Approximate values from a learned model for real and hypothetical materials (not simulated directly)

Calculations on melt-quenched amorphous Nb₆₄Zr₂₉P₇ with ML-r2SCAN meta-GGA (remark: a learned potential made the glass) yield a formation energy of -0.04 eV per atom. Calculations on amorphous Al56Hf28Y16 oxide with ML-r2SCAN+rVV10 (remark: a learned potential made the glass) yield a formation energy of -3.49 eV per atom. With ML-r2SCAN+rVV10, we obtain for glassy La₂O₃–HfO₂–MgO–Ta₂O₅ (57.3 mol% La₂O₃, 21 mol% HfO₂, 17.7 mol% MgO, 4 mol% Ta₂O₅) (remark: a learned potential made the glass) a formation energy of -3.61 eV per atom. Calculations on glassy SiO₂–La₂O₃–B₂O₃–P₂O₅ (52.9 mol% SiO₂, 19.1 mol% La₂O₃, 15.4 mol% B₂O₃, 12.5 mol% P₂O₅) with ML-r2SCAN+rVV10 (remark: a learned potential made the glass) yield a formation energy of -3.03 eV per atom. Calculations on glassy Al₂O₃-In₂O₃-Y₂O₃ (molar ratio 47:28:25) with ML-r2SCAN+rVV10 (remark: a learned potential made the glass) yield a formation energy of -2.97 eV per atom. With ML-r2SCAN+rVV10, we obtain for glassy Al₂O₃-Sc₂O₃ (molar ratio 87:13) (remark: a learned potential made the glass) a formation energy of -3.31 eV per atom. Calculations on glassy TeO₂–Al₂O₃–SiO₂ (69.4 mol% TeO₂, 15.6 mol% Al₂O₃, 15 mol% SiO₂) with ML-r2SCAN+rVV10 (remark: a learned potential made the glass) yield a formation energy of -1.83 eV per atom. With ML-r2SCAN+rVV10, we obtain for glassy B₂O₃–MgO–SiO₂ (42.9 mol% B₂O₃, 44.3 mol% MgO, 12.9 mol% SiO₂) (remark: a learned potential made the glass) a formation energy of -2.71 eV per atom.